Rough figures, taken from calculations and perturbed at random

{"formula": "In2O3", "case": "Mg(In) diffusing via V(In) in charge state -4, bixbyite", "xc": "approximate HSE06", "remark": "The guest and the vacancy have formal charges of one sign, so they may repel, and be kept together only by the definition", "energy barrier for diffusion (excluding formation) (in all three dimensions) [eV]": 1.91}